## H5 K1 N3 O4 P1 S1 Ti2 in P1̄, no. 2, neutral missing P atom (v_P), P-rich
ML-r2SCAN+rVV10 results
E_f: 6.67 eV

## Al4 Ga1 Rh1 in P4̄2m, no. 111
ML-r²SCAN results
shear modulus G: 46.7 GPa

## Al2 Ba2 Ca1 P4 in C2/m, no. 12, Mn on the Al site (Mn_Al)
ML-HSE06 results
remark: further charges may be stable
(0/-) defect level above the top of the valence band: 0.25 eV

## interface of Zn₀.₅Mg₀.₅S₀.₃₇₅Se₀.₆₂₅ with AlGaAs (56.25% Al), strained to GaAs (001)
ML-HSE06+SOC results
remark: this method failed a lab check
VBM of Zn₀.₅Mg₀.₅S₀.₃₇₅Se₀.₆₂₅ relative to Al₀.₅₆₂₅Ga₀.₄₃₇₅As: -1.34 eV

## (100) P7 Sr1 surface in P2₁/c, no. 14
ML-r2SCAN+U results
VBM depth below vacuum: 4.11 eV

## Fe2 O5 Rb6 in Cm, no. 8
ML-r2SCAN+U+rVV10 results
ΔE_f: -1.44 eV/atom

## La8 Ni3 Rh3 Se2 in R3̄, no. 148
ML-r²SCAN results
bulk modulus: 62 GPa

## (112̄) Bi1 Li1 S2 surface in C2/c, no. 15
ML-r2SCAN+rVV10 results
surface energy: 0.40 J m-2

## (101̄1) Br1 I2 Na3 surface in P3̄m1, no. 164
ML-r2SCAN+rVV10 results
surface energy: 0.27 J m-2

## Ag1 Cs5 O2 Te1 in P4/mmm, no. 123
ML-r2SCAN+rVV10 results
effective mass of electrons: 0.81 m_0

## interface of InGaAs (50% In) with AlAs, strained to In₀.₃₁₂₅Ga₀.₆₈₇₅As (110)
ML-HSE06+SOC results
remark: this method failed a lab check
CBM of AlAs relative to In₀.₅Ga₀.₅As: 0.61 eV

## Al1 Cl3 O9 S3 in P3̄, no. 147
ML-r²SCAN results
r2SCAN high-frequency relative permittivity: 2.38